Surrogate-model predictions (not first-principles results).

When Ti5Pd6Mn (Cmmm) is calculated with ML-r2SCAN, the lowest plasmon is 10.5 eV.
When MoKO3F (P21/m) is calculated with ML-r²SCAN shifted to the HSE06 gap, the onset of direct absorption at 10 per μm is 4.98 eV.
When Mg2Al2GaSn9Pt9Au (P1) is calculated with ML-r2SCAN, the lowest plasma frequency is 2.99 eV.
When Ru3CoLa4Ge4 (P4mm) is calculated with ML-r2SCAN, the lowest plasmon is 13.8 eV.